# A fitted model's guesses for real and hypothetical materials (not first-principles results)

Calculations on amorphous Mo95Al5 oxide with ML-r2SCAN+rVV10 (remark: a learned potential made the glass) yield a formation energy of -2.3 eV/atom. Calculations on Mg₂CdTe₂Se [Cmc2₁, no. 36] with ML-r2SCAN+rVV10 (remark: without LO-TO splitting) yield a highest zone-center phonon of 278 cm⁻¹. Calculations on amorphous Ca0.7Sc0.3O1.15 on monolayer MoS2 with ML-r2SCAN with hybrid band edges (remark: a learned potential made the glass; this method failed a lab check) yield an electron barrier of 3.3 eV. Calculations on AgRhS₂ [P2₁/m, no. 11] with ML-r2SCAN yield a shear modulus of 26 GPa.